Learned estimates of DFT results for possibly hypothetical materials (not calculations).

* a-SiO2 covered by crystalline W3In: ML-r2SCAN (remark: a learned potential made the glass; this method failed a lab check) effective work function 4.3 eV
* amorphous Sb75Y16Sr9 oxynitride with 10% N: ML-HSE06 (remark: a learned potential made the glass) predicted band gap Eg including band-tail states 3.2 eV